Estimates, from a fitted model

Columns: ML-estimated effective mass of electrons [m₀]; ML-estimated bulk modulus K [GPa]; ML-estimated linear thermal expansion coefficient [10⁻⁶/K]
KCdSb, 0.093 25.2 27.4
Zn0.3Cd0.7Se, 0.118 56 5.5
HgIr2Se4, 0.161 97 7.9
MgZn4Se5, 0.156 61 7.5
Rb5SnP3, 0.274 19.6 28.2
LaAs5, 0.467 47.6 12.7